# Values estimated by a neural network for known or invented materials

With ML-HSE06 + SOC, we obtain for the InGaAs (62.5% In)/In0.8125Al0.0625Ga0.125As0.5P0.5 heterojunction, coherently strained to (110)-oriented InP (remark: this method failed a lab check) an electron barrier from the first layer into the second of 0.22 eV.

With ML-HSE06 + SOC, we obtain for the AlAsP (81.25% P)/AlAsSb (12.5% Sb) heterojunction, coherently strained to (001)-oriented InP (remark: this method failed a lab check) an electron barrier from the first layer into the second of 0.37 eV.

Calculations on the MgSeTe (81.25% Te)/Hg0.3125Mg0.6875Se0.25Te0.75 heterojunction, coherently strained to (110)-oriented MgSe0.1875Te0.8125 with ML-HSE06 + SOC (remark: this method failed a lab check) yield an electron barrier from the first layer into the second of -0.90 eV.

Calculations on Al0.3125Ga0.6875As0.6875P0.3125/Al0.125Ga0.875As0.8125Sb0.1875 on Ge(110) with ML-HSE06 + SOC (remark: this method failed a lab check) yield an electron barrier from the first layer into the second of -0.19 eV.

Calculations on the GaAsSb (56.25% Sb)/AlAsP (6.25% P) heterojunction, coherently strained to (001)-oriented GaAs0.8125Sb0.1875 with ML-HSE06 + SOC (remark: this method failed a lab check) yield an electron barrier from the first layer into the second of -0.11 eV.

With ML-HSE06 + SOC, we obtain for In0.3125Ga0.6875As0.125Sb0.875/In0.375Al0.625As0.375Sb0.625 on InAs(001) (remark: this method failed a lab check) an electron barrier from the first layer into the second of 0.43 eV.

With ML-HSE06 + SOC, we obtain for the InGaAs (75% In)/Al0.4375Ga0.5625As0.25Sb0.75 heterojunction, coherently strained to (001)-oriented InAs (remark: this method failed a lab check) an electron barrier from the first layer into the second of 1.06 eV.

Calculations on the InPSb (25% Sb)/HgMgSe (37.5% Hg) heterojunction, coherently strained to (001)-oriented GaSb with ML-HSE06 + SOC (remark: this method failed a lab check) yield an electron barrier from the first layer into the second of 0.08 eV.

With ML-HSE06 + SOC, we obtain for the Hg0.0625Mg0.9375S0.875Se0.125/In0.25Al0.125Ga0.625P heterojunction, coherently strained to (001)-oriented GaAs (remark: this method failed a lab check) an electron barrier from the first layer into the second of 0.06 eV.

Calculations on In0.9375Ga0.0625As/Al0.5Ga0.5As0.25Sb0.75 on InP(001) with ML-HSE06 + SOC (remark: this method failed a lab check) yield an electron barrier from the first layer into the second of 1.17 eV.

Calculations on the Zn0.0625Mg0.9375S0.875Se0.125/InAlP (12.5% In) heterojunction, coherently strained to (001)-oriented GaP with ML-HSE06 + SOC (remark: this method failed a lab check) yield an electron barrier from the first layer into the second of -0.42 eV.

With ML-HSE06 + SOC, we obtain for Al0.1875Ga0.8125Sb/In0.75Al0.25As0.5Sb0.5 on GaSb(001) (remark: this method failed a lab check) an electron barrier from the first layer into the second of -0.47 eV.